| compound | functional | remark | electron barrier [eV] |
|---|---|---|---|
| Ca₀.₉Hf₀.₁O₁.₁/InGaAs₂ interface | ML-r2SCAN with hybrid band edges | a learned potential made the glass; this method failed a lab check | 2.3 |
| AlGaO₃/single-layer MoS₂ interface | ML-r2SCAN with hybrid band edges | a learned potential made the glass; this method failed a lab check | 1.0 |